1L WS$_2$ contacted by Nb (110) was studied in ML-r2SCAN+rVV10, where its unrelaxed work of separation W$_{sep}$ equals 1.78 J/m^2.
1L Bi$_2$Se$_3$ contacted by Ta (110) was studied in ML-r2SCAN+rVV10, where its unrelaxed work of separation W$_{sep}$ equals 5.49 J/m^2.
Within ML-r2SCAN+rVV10, 1L SnSe contacted by NbSe$_2$ is found to have an unrelaxed work of separation W$_{sep}$ of 0.44 J/m^2.
Within ML-r2SCAN+rVV10, 1L InSe contacted by RhTe$_2$ is found to have an unrelaxed work of separation W$_{sep}$ of 0.29 J/m^2.
Within ML-r2SCAN+rVV10, monolayer GeSe on Ti(0001) is found to have an unrelaxed work of separation W$_{sep}$ of 5.00 J/m^2.
Within ML-r2SCAN+rVV10, monolayer α-In2Se3 (octahedral In down) on Ru(11-20) is found to have an unrelaxed work of separation W$_{sep}$ of 4.66 J/m^2.
Within ML-r2SCAN+rVV10, 1L Bi$_2$Te$_3$ contacted by ZrN (100) is found to have an unrelaxed work of separation W$_{sep}$ of 1.15 J/m^2.
1L PtTe$_2$ contacted by VTe$_2$ was studied in ML-r2SCAN+rVV10, where its unrelaxed work of separation W$_{sep}$ equals 0.30 J/m^2.
Within ML-r2SCAN+rVV10, 1L SnSe contacted by Sn (100) is found to have an unrelaxed work of separation W$_{sep}$ of 0.55 J/m^2.
Within ML-r2SCAN+rVV10, monolayer BiOBr on Pt(110) is found to have an unrelaxed work of separation W$_{sep}$ of 0.72 J/m^2.
1L SnO contacted by NiAl (110) was studied in ML-r2SCAN+rVV10, where its unrelaxed work of separation W$_{sep}$ equals 1.15 J/m^2.
Within ML-r2SCAN+rVV10, 1L SnSe contacted by Fe (110) is found to have an unrelaxed work of separation W$_{sep}$ of 3.10 J/m^2.